1. Ag2SnBr3Cl in Immm, no. 71: ML-r²SCAN+rVV10 electron density of states mass 0.96 m_e
2. LaC2BiO6 in P2/m, no. 10, at 300 kelvin: ML-r2SCAN heat capacity weighted anharmonic linewidth percent of frequency 5.46
3. La2Ni4AgP3 in P-4m2, no. 115: ML-r2SCAN absorption of a small sphere in water (400 to 700 nm) 17.0 μm²/μm³
4. Ra4Mg2Ir2RuO14 in Cmc21: ML-r2SCAN universal anisotropy index 0.230
5. Sr3MnTiO7 in I4mm, no. 107: ML-r²SCAN+U distance to the next valence band of its spin 0.015 eV
6. SnO(MoO4) in C2/c, no. 15: ML-HSE06 refractive index 1.89
7. AlGa2Fe6As3O18 in P3m1, no. 156, at 300 kelvin: ML-r²SCAN+U tunnelling percent of conductivity 8.5
8. BaFe2(SO3)4 in P1, no. 1: ML-r²SCAN+U shifted to the HSE06 gap refractive index at long wavelengths 1.79
9. CsSbF6 (caesium hexafluoroantimonate) in R-3, no. 148: ML-r²SCAN shifted to the HSE06 gap birefringence at 589 nm 0.0054
10. InFe2Co6SnSe8S in P1, no. 1: ML-r2SCAN vibrational free energy (100 K) 26.2 meV/atom
11. Sr4SiP in P2/c, no. 13: ML-r2SCAN reflectance (dip in reflectance) 27.2 %
12. KClF2 in P63/mmc, no. 194: ML-r2SCAN electron mass (in the ab plane) 2.18 m_e
13. NaRbGeOSeS in C2/m, no. 12: ML-r²SCAN+rVV10 distance to the next conduction band 1.18 eV
14. GdYO2S in C2, no. 5, at 300 kelvin: ML-r2SCAN isochoric heat capacity 1.95 MJ/(m³ K)
15. TiP/AlGaN2(0001) interface: ML-r²SCAN with HSE06 band edges (remark: this method failed a lab check) hole barrier 2.89 eV
16. SnBr4 (tetrabromostannane) in P-1, no. 2, at 300 kelvin: ML-r2SCAN median free path (heat carriers) 6.1 nm